# Machine-learning estimates for known or invented materials

Calculations on Pt3Sn on InGaAs2(110) with ML-r2SCAN with HSE06 band edges (remark: this method failed a lab check) yield an n-type Schottky barrier of 0.00 eV.

Calculations on ZrZn2 on a 3C-SiC (001) substrate with ML-r2SCAN with HSE06 band edges (remark: this method failed a lab check) yield an n-type Schottky barrier of 0.39 eV.